Machine-learning estimates, not calculations

With ML-HSE06, we obtain for a defect pair of Br incorporated on the N sublattice and Ca incorporated on the Al sublattice (Br_N–Ca_Al) in wurtzite aluminum nitride (remark: shallow levels aren't counted) a transition level above valence band (+1/-1) of 4.84 eV.
Calculations on a defect pair of Al incorporated on the Hf sublattice and N at an interstitial site (Al_Hf–N_i) in baddeleyite-type hafnium dioxide with ML-HSE06 (remark: shallow levels aren't counted) yield a transition level above valence band (+1/0) of 2.59 eV.
Calculations on Nb on Zr's site next to interstitial Mn in monoclinic ZrO2 [P21/c] with surrogate HSE06 (remark: shallow levels aren't counted) yield a transition level above valence band (0/-1) of 4.38 eV.
With ML-estimated HSE06, we obtain for a defect pair of Be incorporated on the Si sublattice and N incorporated on the Si sublattice (Be_Si–N_Si) in 4H-silicon carbide (remark: shallow levels aren't counted) a transition level above valence band (-1/-2) of 2.95 eV.
With ML-HSE06, we obtain for a defect pair of C incorporated on the O sublattice and Ti incorporated on the Mg sublattice (C_O–Ti_Mg) in B1 magnesia (remark: shallow levels aren't counted) a transition level above valence band (0/-1) of 4.73 eV.
With ML-predicted HSE06, we obtain for a defect pair of P incorporated on the Zn sublattice and H at an interstitial site (P_Zn–H_i) in wurtzite zinc(II) oxide (remark: shallow levels aren't counted) a transition level above valence band (+4/+2) of 1.18 eV.
With estimated HSE06, we obtain for Be on Ga's site next to Sc on Ga's site in beta-Ga2O3 [C2/m] (remark: shallow levels aren't counted) a transition level above valence band (+1/0) of 0.61 eV.
With surrogate HSE06, we obtain for interstitial Cr next to interstitial Ga in wurtzite GaN [P63mc] (remark: shallow levels aren't counted) a transition level above valence band (+4/+3) of 0.81 eV.
Calculations on a defect pair of Sr incorporated on the Ga sublattice and F at an interstitial site (Sr_Ga–F_i) in monoclinic IGZO [P2/m] (an ordered alloy) with ML-predicted HSE06 (remark: shallow levels aren't counted) yield a transition level above valence band (+1/0) of 0.31 eV.
With estimated HSE06, we obtain for Be on C's site next to interstitial F in C [Fd-3m] (remark: shallow levels aren't counted) a transition level above valence band (-1/-2) of 3.34 eV.
Calculations on a defect pair of Cd incorporated on the Al sublattice and Nb incorporated on the Al sublattice (Cd_Al–Nb_Al) in corundum (aluminium oxide) with ML-estimated HSE06 (remark: shallow levels aren't counted) yield a transition level above valence band (-2/-3) of 8.08 eV.
With ML-HSE06, we obtain for a defect pair of Li incorporated on the Al sublattice and H at an interstitial site (Li_Al–H_i) in zinc blende aluminum arsenide [F-43m] (remark: shallow levels aren't counted) a transition level above valence band (0/-1) of 0.36 eV.
Calculations on a defect pair of Mg incorporated on the Si sublattice and vanadium at an interstitial site in beta-silicon nitride with ML-HSE06 (remark: shallow levels aren't counted) yield a transition level above valence band (-1/-2) of 5.08 eV.
Calculations on Si on S's site next to a vacancy of W in 2H-WS2 [P63/mmc] with ML-HSE06 (remark: shallow levels aren't counted) yield a transition level above valence band (+1/0) of 0.07 eV.
With ML-predicted HSE06, we obtain for a defect pair of Be incorporated on the Ti sublattice and the Sr vacancy (Be_Ti–V_Sr) in tetragonal strontium titanium oxide (remark: shallow levels aren't counted) a transition level above valence band (-2/-4) of 1.14 eV.
Calculations on a defect pair of Fe incorporated on the Ga sublattice and Mn at an interstitial site (Fe_Ga–Mn_i) in zinc blende gallium(III) arsenide [F-43m] with ML-predicted HSE06 (remark: shallow levels aren't counted) yield a transition level above valence band (+2/+1) of 0.08 eV.